Machine-learning estimates, not calculations

calcium (110) covered by pentamolybdenum trisilicide (110) was studied in surrogate r2SCAN+rVV10, where its work of interfacial separation equals 2.31 J/m².

Within surrogate r2SCAN+rVV10, Pm-3m LaZn(110) on Immm RbO(001) (remark: this method failed a lab check: work of separation) is found to have a work of interfacial separation of 0.19 J/m².

Within surrogate r2SCAN+rVV10, titanium trialuminide (112) covered by indium monotelluride (111) is found to have a work of interfacial separation of 1.27 J/m².

TiGa₃ (112) covered by technetium (10-10) was studied in surrogate r2SCAN+rVV10, where its work of interfacial separation equals 3.88 J/m².